Estimated by a model fitted to DFT

[estimated DFT-HSE06] monoclinic HfO2, Ti replacing Hf next to Ta replacing Hf (Ti_Hf–Ta_Hf) (remark: shallow levels aren't counted): acceptor ionization energy (0/-1) = 4.78 eV
[ML-predicted DFT-HSE06] zircon-type HfSiO4, O vacancy next to the O vacancy (V_O–V_O) (remark: shallow levels aren't counted): (-1/-2) defect level above the top of the valence band = 6.11 eV
[ML-predicted DFT-HSE06] 4H-SiC (#186), In replacing Si next to Ge replacing Si (In_Si–Ge_Si): binding energy for Fermi level at the conduction band minimum (energy cost of separating the pair) = -0.1 eV
[ML-DFT-HSE06] β-Ga2O3 (C2/m), interstitial Be next to interstitial H: binding energy for Fermi level at the host's own trapped hole's level (energy cost of separating the pair) = -0.6 eV
[estimated DFT-HSE06] α-quartz GeO2, Li interstitial next to Lu replacing Ge (Li_i–Lu_Ge): binding energy for Lu_Ge^{-1} + Li_i^{+1} -> (Lu_Ge–Li_i)^{0} (energy cost of separating the pair) = 1.12 eV
[ML-predicted DFT-HSE06] tetragonal rutile SnO2, O vacancy next to Li replacing Sn (V_O–Li_Sn) (remark: shallow levels aren't counted): acceptor ionization energy (0/-1) = 1.09 eV
[ML-estimated DFT-HSE06] 2H-WS2 (P63/mmc), Be on W's site next to Mo on W's site: binding energy for Be_W^{-1} + Mo_W^{0} -> (Be_W–Mo_W)^{-1} (energy cost of separating the pair) = 0.01 eV
[estimated DFT-r2SCAN] wurtzite ZnO, interstitial vanadium diffusion, q=+1: migration barrier = 0.98 eV
[surrogate DFT-HSE06] β-Si3N4, Sc replacing Si next to C replacing Si (Sc_Si–C_Si): binding energy for Fermi level at the conduction band minimum (energy cost of separating the pair) = -0.94 eV
[ML-predicted DFT-HSE06] zinc blende ZnS (#216), Co interstitial next to Hf replacing Zn (Co_i–Hf_Zn): binding energy for Fermi level in the middle of the gap (energy cost of separating the pair) = -0.83 eV
[ML-predicted DFT-HSE06] diamond cubic Si, Li interstitial next to Sb on a lattice site (Li_i–Sb_Si): binding energy for Fermi level at the conduction band minimum (energy cost of separating the pair) = -0.1 eV
[ML-predicted DFT-HSE06] wurtzite AlN (P63mc), Li on Al's site next to a vacancy of Al (remark: shallow levels aren't counted): (+1/0) defect level above the top of the valence band = 1.09 eV
[ML-DFT-HSE06] zinc blende GaAs (#216), H interstitial next to Sb replacing Ga (H_i–Sb_Ga): binding energy for Sb_Ga^{+2} + H_i^{-1} -> (Sb_Ga–H_i)^{+1} (energy cost of separating the pair) = 1.15 eV
[ML-estimated DFT-HSE06] InGaZnO4 (#10), O interstitial next to Sc replacing Zn (O_i–Sc_Zn), an ordered alloy: binding energy for Sc_Zn^{+1} + O_i^{0} -> (Sc_Zn–O_i)^{+1} (energy cost of separating the pair) = 0.23 eV
[ML-DFT-HSE06] tetragonal O₃SrTi, complex of a nitrogen atom occupying an oxygen lattice site and a potassium atom occupying a titanium lattice site: binding energy for K_Ti^{-1} + N_O^{+5} -> (K_Ti–N_O)^{+4} (energy cost of separating the pair) = 1.62 eV
[estimated DFT-HSE06] bixbyite In2O3 (Ia-3), Li on In's site next to interstitial H: binding energy for neutral pair from neutral constituents (energy cost of separating the pair) = 2.79 eV
[ML-DFT-HSE06] HfZrO4 (#7), Y replacing Zr next to Ta replacing Zr (Y_Zr–Ta_Zr), an ordered alloy (remark: shallow levels aren't counted): (+1/0) defect level above the top of the valence band = 0.45 eV
[estimated DFT-HSE06] wurtzite GaN (P63mc), Mo on Ga's site next to a vacancy of Ga (remark: shallow levels aren't counted): (+2/+1) defect level above the top of the valence band = 0.66 eV
[estimated DFT-HSE06] rutile TiO2 (#136), Lu replacing Ti next to Fe replacing Ti (Lu_Ti–Fe_Ti) (remark: shallow levels aren't counted): (+1/0) defect level above the top of the valence band = 0.51 eV
[ML-predicted DFT-HSE06] ZnTe (F-43m), Sn on Zn's site next to Y on Zn's site: binding energy for Sn_Zn^{+2} + Y_Zn^{+1} -> (Sn_Zn–Y_Zn)^{+3} (energy cost of separating the pair) = -0.47 eV
[surrogate DFT-HSE06] h-BN (#194), Hf replacing B next to Be replacing B (Hf_B–Be_B) (remark: shallow levels aren't counted): (+1/0) defect level above the top of the valence band = 0.38 eV
[estimated DFT-HSE06] diamond-cubic Ge (#227), Ni interstitial next to the Cu interstitial (Ni_i–Cu_i): binding energy for Fermi level at the valence band maximum (energy cost of separating the pair) = 0.11 eV
[ML-predicted DFT-HSE06] m-ZrO2, Ni interstitial next to Hf replacing Zr (Ni_i–Hf_Zr) (remark: shallow levels aren't counted): (+1/0) defect level above the top of the valence band = 3.19 eV
[ML-predicted DFT-HSE06] CuAu-I ordered InGaAs2 (#115), In vacancy next to Sc replacing In (V_In–Sc_In), an ordered alloy: binding energy for Fermi level at the valence band maximum (energy cost of separating the pair) = 0.11 eV